Properties predicted by machine learning for materials that may not exist

* AlAs$_{0.1875}$Sb$_{0.8125}$–Al$_{0.5625}$Ga$_{0.4375}$As$_{0.125}$Sb$_{0.875}$ heterointerface on InP(001): ML-HSE06 + SOC estimated bandgap of Al$_{0.5625}$Ga$_{0.4375}$As$_{0.125}$Sb$_{0.875}$ 1.09 eV
* Hg$_{0.4375}$Cd$_{0.1875}$Mg$_{0.375}$Te–MgTe heterointerface on CdTe(001): ML-HSE06 + SOC estimated bandgap of MgTe 2.99 eV
* Ge0.875Sn0.125/Si0.25Ge0.65625Sn0.09375 on Si0.25Ge0.75(110): ML-HSE06 + SOC estimated bandgap of Si$_{0.25}$Ge$_{0.65625}$Sn$_{0.09375}$ 0.594 eV
* In$_{0.8125}$Al$_{0.1875}$P–In$_{0.8125}$Al$_{0.125}$Ga$_{0.0625}$As$_{0.875}$Sb$_{0.125}$ heterointerface on InAs(001): ML-HSE06 + SOC estimated bandgap of In$_{0.8125}$Al$_{0.125}$Ga$_{0.0625}$As$_{0.875}$Sb$_{0.125}$ 0.374 eV
* InP$_{0.4375}$Sb$_{0.5625}$–In$_{0.0625}$Al$_{0.9375}$Sb heterointerface on GaSb(110): ML-HSE06 + SOC estimated bandgap of In$_{0.0625}$Al$_{0.9375}$Sb 1.35 eV
* GaAs$_{0.375}$P$_{0.625}$–In$_{0.3125}$Al$_{0.6875}$As$_{0.1875}$P$_{0.8125}$ heterointerface on GaAs(110): ML-HSE06 + SOC estimated bandgap of In$_{0.3125}$Al$_{0.6875}$As$_{0.1875}$P$_{0.8125}$ 2.12 eV
* Al$_{0.75}$Ga$_{0.25}$As–In$_{0.125}$Al$_{0.4375}$Ga$_{0.4375}$P heterointerface on GaAs$_{0.75}$Sb$_{0.25}$(001): ML-HSE06 + SOC estimated bandgap of In$_{0.125}$Al$_{0.4375}$Ga$_{0.4375}$P 1.65 eV
* GaAs$_{0.1875}$Sb$_{0.8125}$–InSb heterointerface on CdSe(001): ML-HSE06 + SOC estimated bandgap of InSb 0.132 eV
* In0.1875Ga0.8125N/In0.0625Al0.75Ga0.1875N on Al0.625Ga0.375N(0001): ML-HSE06 + SOC estimated bandgap of In$_{0.0625}$Al$_{0.75}$Ga$_{0.1875}$N 4.49 eV
* In$_{0.8125}$Ga$_{0.1875}$As–In$_{0.375}$Al$_{0.3125}$Ga$_{0.3125}$As heterointerface on ZnS$_{0.25}$Te$_{0.75}$(001): ML-HSE06 + SOC estimated bandgap of In$_{0.375}$Al$_{0.3125}$Ga$_{0.3125}$As 1.06 eV
* Si$_{0.25}$Ge$_{0.75}$–Si$_{0.3125}$Ge$_{0.6875}$ heterointerface on Si(001): ML-HSE06 + SOC estimated bandgap of Si$_{0.3125}$Ge$_{0.6875}$ 0.639 eV
* Hg$_{0.5}$Cd$_{0.5}$Te–GaAs$_{0.375}$Sb$_{0.625}$ heterointerface on In$_{0.25}$Ga$_{0.75}$As(001): ML-HSE06 + SOC estimated bandgap of GaAs$_{0.375}$Sb$_{0.625}$ 0.72 eV
* GaAs$_{0.9375}$P$_{0.0625}$–Hg$_{0.3125}$Zn$_{0.6875}$S$_{0.125}$Se$_{0.875}$ heterointerface on Si$_{0.25}$Ge$_{0.75}$(001): ML-HSE06 + SOC estimated bandgap of Hg$_{0.3125}$Zn$_{0.6875}$S$_{0.125}$Se$_{0.875}$ 1.32 eV
* GaP$_{0.5625}$Sb$_{0.4375}$–Al$_{0.5}$Ga$_{0.5}$Sb heterointerface on GaSb(001): ML-HSE06 + SOC estimated bandgap of Al$_{0.5}$Ga$_{0.5}$Sb 1.16 eV
* Si$_{0.1875}$Ge$_{0.8125}$–Si$_{0.6875}$Ge$_{0.3125}$ heterointerface on Si$_{0.75}$Ge$_{0.25}$(001): ML-HSE06 + SOC estimated bandgap of Si$_{0.6875}$Ge$_{0.3125}$ 1.00 eV
* In$_{0.125}$Al$_{0.375}$Ga$_{0.5}$N–ZnO heterointerface on GaN(10−10): ML-HSE06 + SOC estimated bandgap of ZnO 2.58 eV